# Properties predicted by machine learning for possibly hypothetical materials (not calculations)

[ML-r2SCAN+rVV10] Hf6Sn2C5 [R-3m], (01-12) surface: workfunction = 3.7 eV
[ML-r2SCAN] Nb2RuTl [P4/mmm, No. 123]: predicted electronic band gap = 0.0 eV
[ML-r2SCAN with HSE06's shift] glassy Al2O3-SnO2-In2O3-SiO2 (24.8 mol% SiO2, 20.7 mol% Al2O3 and 17.2 mol% In2O3, balance SnO2) (remark: a learned potential made the glass; this method failed a lab check): predicted Tauc band gap = 3.3 eV
[ML-r2SCAN] HfNa3O13TiV3 [P-1, No. 2]: predicted electronic band gap = 3.2 eV